Predictions of a model fitted to DFT for real and hypothetical materials.

- ZrTiN$_2$ (R$\bar{3}$m): ML-r2SCAN orientation-averaged linear expansion coefficient α(300 K) 7.4 ppm/°C
- CaLaAg (I4mm): ML-r2SCAN, quasi-harmonic to first order direction-averaged linear expansion coefficient α$_L$(300 K) computed with the r2SCAN functional 16.0 ppm/°C
- Li3Zn2Ge4 (F4132): ML-r2SCAN, quasi-harmonic to first order direction-averaged linear expansion coefficient α$_L$(300 K) computed with the r2SCAN functional 19.5 ppm/°C
- Ti$_2$GeCu$_3$ (C222$_1$): ML-r2SCAN orientation-averaged linear expansion coefficient α(300 K) 12.0 ppm/°C
- LuCoGe$_2$ (Cmcm): ML-r2SCAN orientation-averaged linear expansion coefficient α(300 K) 11.0 ppm/°C
- Co$_{14}$Cu (P4$_2$/mnm): ML-r2SCAN orientation-averaged linear expansion coefficient α(300 K) 11.8 ppm/°C
- K$_3$GaTe$_3$ (P2$_1$/c): ML-r2SCAN orientation-averaged linear expansion coefficient α(300 K) 28.2 ppm/°C
- Al$_3$Sb$_2$Te$_5$ (I$\bar{4}$3m): ML-r2SCAN, quasi-harmonic to first order direction-averaged linear expansion coefficient α$_L$(300 K) computed with the r2SCAN functional 9.5 ppm/°C
- Ni$_4$PdAu (F$\bar{4}$3m): ML-r2SCAN orientation-averaged linear expansion coefficient α(300 K) 13.3 ppm/°C
- TiMoN$_2$ (P4/mmm): ML-r2SCAN orientation-averaged linear expansion coefficient α(300 K) 8.4 ppm/°C
- TaCrB (Pnma): ML-r2SCAN orientation-averaged linear expansion coefficient α(300 K) 5.1 ppm/°C
- NbRe$_6$Pt$_{12}$N$_4$ (P6$_3$/mmc): ML-r2SCAN, quasi-harmonic to first order direction-averaged linear expansion coefficient α$_L$(300 K) computed with the r2SCAN functional 6.8 ppm/°C
- SrAuSi (P2$_1$3): ML-r2SCAN orientation-averaged linear expansion coefficient α(300 K) 11.1 ppm/°C
- Y$_2$Cr$_7$N$_9$ (R$\bar{3}$): ML-r2SCAN, quasi-harmonic to first order direction-averaged linear expansion coefficient α$_L$(300 K) computed with the r2SCAN functional 6.3 ppm/°C
- ZnGaON (Pmc2$_1$): ML-r2SCAN, quasi-harmonic to first order direction-averaged linear expansion coefficient α$_L$(300 K) computed with the r2SCAN functional 4.8 ppm/°C
- CaFe$_2$ (P6/mmm): ML-r2SCAN, quasi-harmonic to first order direction-averaged linear expansion coefficient α$_L$(300 K) computed with the r2SCAN functional 13.4 ppm/°C
- AgNi$_2$S$_3$ (P$\bar{3}$m1): ML-r2SCAN+rVV10 orientation-averaged linear expansion coefficient α(300 K) 11.2 ppm/°C
- LuFe28Co7Si22Ni (R3): ML-r2SCAN, quasi-harmonic to first order direction-averaged linear expansion coefficient α$_L$(300 K) computed with the r2SCAN functional 9.5 ppm/°C
- TaFe2B2 (Pmc21): ML-r2SCAN orientation-averaged linear expansion coefficient α(300 K) 6.3 ppm/°C
- Mn2Nb11Ge3Rh4 (Cm): ML-r2SCAN orientation-averaged linear expansion coefficient α(300 K) 7.7 ppm/°C
- Hf4FeSi (P4/mcc): ML-r2SCAN orientation-averaged linear expansion coefficient α(300 K) 8.1 ppm/°C
- C7H4N2O2 (P-1): ML-r2SCAN orientation-averaged linear expansion coefficient α(300 K) 20.3 ppm/°C
- VRh$_2$ (P4$_2$/mnm): ML-r2SCAN, quasi-harmonic to first order direction-averaged linear expansion coefficient α$_L$(300 K) computed with the r2SCAN functional 8.8 ppm/°C
- LaMg6Ge2 (C2/m): ML-r2SCAN orientation-averaged linear expansion coefficient α(300 K) 17.6 ppm/°C
- V4Cr6C3N3 (Immm): ML-r2SCAN orientation-averaged linear expansion coefficient α(300 K) 6.8 ppm/°C
- Cu$_4$Si$_2$SeS$_5$ (Cm): ML-r2SCAN, quasi-harmonic to first order direction-averaged linear expansion coefficient α$_L$(300 K) computed with the r2SCAN functional 10.6 ppm/°C
- Y$_2$Bi$_2$O$_7$ (Fd$\bar{3}$m): ML-r2SCAN, quasi-harmonic to first order direction-averaged linear expansion coefficient α$_L$(300 K) computed with the r2SCAN functional 11.3 ppm/°C
- Co$_3$Hf (Fm$\bar{3}$m): ML-r2SCAN, quasi-harmonic to first order direction-averaged linear expansion coefficient α$_L$(300 K) computed with the r2SCAN functional 11.3 ppm/°C
- ScNi$_3$Al$_9$ (R32): ML-r2SCAN, quasi-harmonic to first order direction-averaged linear expansion coefficient α$_L$(300 K) computed with the r2SCAN functional 9.9 ppm/°C
- Fe3Si (Fm-3m): ML-r2SCAN orientation-averaged linear expansion coefficient α(300 K) 14.4 ppm/°C
- H6IrK2Rb (Fm-3m): ML-r2SCAN, quasi-harmonic to first order direction-averaged linear expansion coefficient α$_L$(300 K) computed with the r2SCAN functional 28.2 ppm/°C
- Lu$_2$TiO$_5$ (Cmc2$_1$): ML-r2SCAN, quasi-harmonic to first order direction-averaged linear expansion coefficient α$_L$(300 K) computed with the r2SCAN functional 4.9 ppm/°C